Machine-learning estimates for materials that may not exist (not calculations):

Within ML-DFT-r2SCAN, Al1 In3 Mg2 O8(100) surface in P42nm is found to have an ionization energy of 6.12 eV.

Ag2 As1 Au6 Sb1 Zr2 in Cmmm was studied in ML-DFT-r2SCAN, where its bulk modulus equals 119 GPa.

Within ML-r2SCAN+rVV10, amorphous germanium-silicon-tellurium (18 at.% Ge, 39 at.% Si and 43 at.% Te) (remark: a learned potential made the glass) is found to have a Young's modulus of 35.5 GPa.

Na5Ag3Ti4O12 in C2/m was studied in ML-DFT-HSE06 (remark: without LO-TO splitting), where its highest zone-center phonon frequency equals 759 cm-1.

Within ML-r2SCAN+rVV10, C24 Cu11 Ni4 in Amm2 is found to have a formation energy of 0.24 eV/atom.

Within ML-DFT-r2SCAN, a-HfO2 with a Mo3Fe metal gate (remark: a learned potential made the glass; this method failed a lab check) is found to have an effective work function of 3.88 eV.

Within ML-DFT-r2SCAN, Ca3 Cu1 In1 Se4 Te3 in P21 is found to have a bulk modulus of 36.8 GPa.

Within ML-DFT-r2SCAN, a-Al2O3 with a CrNb metal gate, with 7 O/nm² at the interface (remark: a learned potential made the glass; this method failed a lab check) is found to have an effective work function of 4.62 eV.

Within ML-DFT-r2SCAN, the a-SiO2/a-HfO2 interface with NaO_x interlayer (remark: a learned potential made the glass; this method failed a lab check; the HfO2 is largely crystalline) is found to have a threshold shift of -1.634 V.

Interstitial H in Tl8Ge5O14 in R-3c was studied in an ML model of the study of a defect (r2SCAN, against HSE06's band edges) (remark: further charges may be stable), where its defect's formation energy in mid-gap, under the growth that favours it equals 0.65 eV.

amorphous silicon-sulfur (38 at.% Si and 62 at.% S) was studied in ML-r2SCAN+rVV10 (remark: a learned potential made the glass), where its formation energy equals -0.56 eV/atom.

Within ML-DFT-r2SCAN, a-HfSiO4 with a Bi3Fe metal gate (remark: a learned potential made the glass) is found to have a unrelaxed work of separation of 0.12 J/m².